Estimates for ideal, clean interfaces

TiC(100) [Fm-3m]/NiF<sub>2</sub>(110) [P4<sub>2</sub>/mnm] interface
functional: ML-predicted r2SCAN+rVV10
remark: this method failed a lab check: work of separation
work of separation per unit area: 1.18 J/m²

Al(001) on Mo-ended SrMoO3(001) (cubic perovskite structure)
functional: ML-predicted r2SCAN+rVV10
remark: this method has passed no lab check, and failed one on pairs that react
interface separation energy: 2 J/m²

MoB<sub>2</sub>(10-14) [R-3m]/NdGa<sub>2</sub>(10-11) [P6/mmm] interface
functional: ML-predicted r2SCAN+rVV10
work of separation per unit area: 2.76 J/m²

Li<sub>2</sub>PdO<sub>2</sub>(001) [Immm]/InS(101) [Pnnm] interface
functional: ML-predicted r2SCAN+rVV10
work of separation per unit area: 0.55 J/m²

Ba<sub>3</sub>As<sub>2</sub>O<sub>8</sub>(0001) [R-3m]/BaBr<sub>2</sub>(001) [Pnma] interface
functional: ML-predicted r2SCAN+rVV10
work of separation per unit area: 0.42 J/m²

TaSi<sub>2</sub>(0001) [P6<sub>4</sub>22]/KLaO<sub>2</sub>(0001) [R-3m] interface
functional: ML-predicted r2SCAN+rVV10
remark: this method failed a lab check: work of separation
work of separation per unit area: 0.41 J/m²

YCu<sub>5</sub>(11-21) [P6/mmm]/Ir(100) [Fm-3m] interface
functional: ML-predicted r2SCAN+rVV10
work of separation per unit area: 4.59 J/m²

R-3m NaInS2(10-14) on F-43m ScAuSn(110)
functional: ML-predicted r2SCAN+rVV10
work of separation per unit area: 1.03 J/m²

Pm-3m Ti3AlC(100) on P4/nmm LaOF(101)
functional: ML-predicted r2SCAN+rVV10
remark: this method failed a lab check: work of separation
work of separation per unit area: 1.27 J/m²

AuI(001) [P4<sub>2</sub>/ncm]/SrN<sub>6</sub>(001) [Fddd] interface
functional: ML-predicted r2SCAN+rVV10
work of separation per unit area: 0.18 J/m²

P6/mmm LaGa2(10-11) on Pm-3m ScAl3(110)
functional: ML-predicted r2SCAN+rVV10
work of separation per unit area: 2.09 J/m²

W(100) [Im-3m]/MgBe<sub>2</sub>N<sub>2</sub>(10-11) [P-3m1] interface
functional: ML-predicted r2SCAN+rVV10
remark: this method failed a lab check: work of separation
work of separation per unit area: 1.74 J/m²